Surrogate-model predictions.

hexagonal Ge3La2Rh (30-31) (space group P6/mmm); ML-DFT-r2SCAN; work function: 3.47 eV
P63mc BeO(10-10) on F-43m InP(110); ML-r2SCAN+rVV10 with HSE06 band edges; E_v(film) - E_v(substrate): -3.17 eV
Hg3Se2Cl2 (space group I213), O on Se's site; ML-DFT-HSE06 (remark: further charges may be stable); (-1/0) charge transition level above the VBM: 2.73 eV
RhGe/AlSb(110) stack; ML-DFT-r2SCAN; interface energy E_int: 0.36 J m-2